# ML estimates for real and hypothetical materials (not simulated directly)

Ti7Ga8Co17Mo2 [Cmmm, orthorhombic], Co–Ti antisite pair, charge: 0 by ML-r2SCAN => energy to exchange two nearby atoms 0.9 eV
moctezumite (PbUTe2O8), Te–Pb antisite pair, charge: 0 by ML-r2SCAN => energy to exchange two nearby atoms 1.7 eV
Mg2Si [Fm-3m, cubic], Si–Mg antisite pair, charge: 0 by ML-r2SCAN => energy to exchange two nearby atoms 3.6 eV
UCu4Zn8 [I4/mmm, tetragonal], Zn–Cu antisite pair, charge: 0 by ML-r2SCAN => energy to exchange two nearby atoms 0.1 eV
SnSi7 [P-43m], Sn and Si on each other's sites, charge: 0 by ML-r2SCAN => energy to exchange two nearby atoms 0.0 eV
La2Pt3Ga [Fmmm, orthorhombic], La–Pt antisite pair, charge: 0 by ML-r2SCAN => energy to exchange two nearby atoms 3.5 eV
Sr4PdTl3 [P4/mmm, tetragonal], Pd–Tl antisite pair, charge: 0 by ML-r2SCAN => energy to exchange two nearby atoms 0.5 eV
Sr2InAg [I4/mmm], Sr and In on each other's sites, charge: 0 by ML-r2SCAN => energy to exchange two nearby atoms 1.4 eV
Hf6RhAl3 [P2_1/m, monoclinic], Al–Rh antisite pair, charge: 0 by ML-r2SCAN => energy to exchange two nearby atoms 0.3 eV
Ca3Ga3TaGe2O14 [P2_1/c, monoclinic], Ga–Ge antisite pair, charge: 0 by ML-r2SCAN => energy to exchange two nearby atoms 0.8 eV
H2S [I4_1/acd, tetragonal], S–H antisite pair, charge: 0 by ML-r2SCAN+rVV10 => energy to exchange two nearby atoms 2.1 eV
PtHfO4 [Pmn21], Pt and Hf on each other's sites, charge: 0 by ML-r2SCAN => energy to exchange two nearby atoms 0.8 eV
Y2Ir5GaB2 [P4/mbm, tetragonal], Ga–Y antisite pair, charge: 0 by ML-r2SCAN => energy to exchange two nearby atoms 2.7 eV
ReGa26As27 [F-43m, cubic], Ga–Re antisite pair, charge: 0 by ML-r2SCAN+rVV10 => energy to exchange two nearby atoms 0.7 eV
Sc6IrO12 [R-3, rhombohedral], Sc–Ir antisite pair, charge: 0 by ML-r2SCAN => energy to exchange two nearby atoms 1.8 eV
Nb4Cr2Si5 [Ibam], Cr and Nb on each other's sites, charge: 0 by ML-r2SCAN => energy to exchange two nearby atoms 0.3 eV
NiP [Cmcm, orthorhombic], P–Ni antisite pair, charge: 0 by ML-r2SCAN => energy to exchange two nearby atoms 2.9 eV
Ge7ZrS16 [P1, triclinic], Ge–Zr antisite pair, charge: 0 by ML-r2SCAN => energy to exchange two nearby atoms 1.1 eV
LaCuOSe [P4/nmm, tetragonal], Cu–La antisite pair, charge: 0 by ML-r2SCAN => energy to exchange two nearby atoms 6.6 eV
PaNb14Ge4 [P-6, hexagonal], Ge–Pa antisite pair, charge: 0 by ML-r2SCAN => energy to exchange two nearby atoms 0.9 eV
TiBi [P6_3/mmc, hexagonal], Bi–Ti antisite pair, charge: 0 by ML-r2SCAN => energy to exchange two nearby atoms 4.0 eV
ZnBe3O4 [P-43m, cubic], Be–Zn antisite pair, charge: 0 by ML-r2SCAN => energy to exchange two nearby atoms -0.1 eV
La8Al2Ge [C2/m, monoclinic], La–Ge antisite pair, charge: 0 by ML-r2SCAN => energy to exchange two nearby atoms 1.3 eV
La3V2Zn2Ge4 [Immm, orthorhombic], Ge–V antisite pair, charge: 0 by ML-r2SCAN => energy to exchange two nearby atoms 2.1 eV